Machine-learning estimates, not calculations

When cubic BaNbO3(100) on cubic SrTl(111) is calculated with estimated r2SCAN+rVV10, the work of separation (WoS) is 1.64 J m-2.
We ran estimated r2SCAN+rVV10 on tetragonal ZrH2(101) on cubic ScAl3(100) and found that its work of separation (WoS) is 2.35 J m-2.